Surrogate-model predictions

Crystal, Method, Remark, Interface separation energy [J m-2]
trigonal CaCd2Sb2(10-11) with a monoclinic MoO2(10-1) overlayer, estimated r²SCAN+rVV10, this method failed a lab check: work of separation, 0.81
Cmcm ScSi(010) on C2/m Al2O3(100), estimated r²SCAN+rVV10, this method failed a lab check: work of separation, 0.7